# ML estimates for possibly hypothetical materials (not simulated directly)

| crystal | symmetry | system | functional | remark | result |
|---|---|---|---|---|---|
| orthorhombic Pt2 V1 | Cmcm | (001) face | ML-r2SCAN | - | work function 5.05 eV |
| VS2–monolayer SnSe2 interface | - | - | ML-r2SCAN+rVV10 with HSE06 band edges | this method failed a lab check | electron barrier 0.50 eV |
| amorphous Al56Si44 oxynitride with 37% N | - | - | ML-r2SCAN+rVV10 | a learned potential made the glass | density 2.96 g/cm³ |
| C2/c Cu6Sn5(001) on P63/mmc Ti2InN(0001) | - | - | ML-r2SCAN+rVV10 | this method failed a lab check | work of separation 3.48 J/m² |
| tetragonal Cd3 Se4 Zn1 | I-42m | - | ML-r2SCAN, quasi-harmonic to first order | - | mean linear thermal expansion at 300 K by r2SCAN 5.5 10⁻⁶/K |
| SrIrAl | P4/nmm | - | ML-r2SCAN | - | mean linear thermal expansion at 300 K 11.9 ppm/K |
| tetragonal Ga2 In1 Ti5 | I4/mcm | - | ML-r2SCAN | - | bulk modulus 114 GPa |
| rhombohedral Ga1 Li1 | R3m | - | ML-r2SCAN+rVV10 | - | bulk modulus 49.2 GPa |
| cubic Bi3 Hf3 La1 O19 Ru4 | F-43m | - | ML-r2SCAN | - | bulk modulus 193 GPa |
| triclinic As1 Lu2 O6 Y1 | P1 | at 300 K | ML-r2SCAN | - | isotopically pure lattice thermal conductivity 4.6 W/(m K) |
| Sr0.5Pb0.5GeO3–BaSnO3 heterointerface on a (001) NaNbO3 substrate | - | - | an ML model of a dielectric-dependent hybrid + SOC | this method failed a lab check | hole barrier from the first layer into the second 1.39 eV |
| a-Ge29.3B7.8O48.5N14.5 | - | - | ML-r2SCAN with HSE06's shift | a learned potential made the glass; this method failed a lab check | estimated Tauc gap 3.99 eV |